Machine-learning estimates, not calculations

{"formula": "monoclinic HfO2", "case": "Co_i-Lu_Hf", "xc": "ML-estimated HSE", "remark": "shallow levels aren't counted", "transition level above valence band (0/-1) [eV]": 4.31}
{"formula": "diamond-cubic Ge", "case": "Ni_i-Bi_Ge", "xc": "ML-HSE", "binding energy (positive if they attract) (Fermi level at the valence band's top) [eV]": -0.1}